Estimates, from a fitted model

# ML-estimated melting temperature [kelvins]; ML-estimated Debye temperature θ_D [K]; ML-estimated volume modulus [GPa]
orthorhombic NiPt$_2$ (Fddd, No. 70): 1735, 296, 248
BrCl: 219, 128, 7.5
Ag$_2$AlAu$_4$: 1073, 177, 136
Cl$_9$N$_3$SnSr$_6$Tl$_2$: 1008, 213, 36.6
Ge$_5$La$_2$Pt$_3$: 1561, 272, 134
Br$_8$GeK$_2$Pd: 564, 127, 13.0
Bi$_2$Eu$_2$O$_5$: 1583, 262, 72
Cl$_2$MnO$_8$: 424, 286, 20.7
MnCu: 1332, 359, 99
Co$_3$Pd$_4$: 1507, 347, 185
Lu$_2$Mg$_2$Te$_5$: 1555, 190, 38.4
Re$_2$Te$_7$: 1208, 154, 39.0
CsTeCN: 544, 112, 12.5
As$_2$Mn: 1105, 352, 68
tetragonal InMn$_2$Ru (I-4m2, No. 119): 1546, 310, 122
La$_2$Pr: 1164, 145, 28.1
V$_{1.5}$Nb$_{4.5}$O$_{13}$: 1848, 517, 163
C$_8$Ga$_9$Ta$_{26}$: 2225, 302, 216
AsPbSc$_3$: 1938, 298, 79
Al$_2$CuGe$_2$O$_8$: 1629, 526, 102
Al$_4$Fe$_{17}$Si$_2$: 1575, 435, 144
Pd$_5$Sn$_4$: 1151, 239, 122
O$_4$Tl$_2$W: 876, 146, 24.9
CrNd$_2$S$_5$Tl: 1589, 243, 60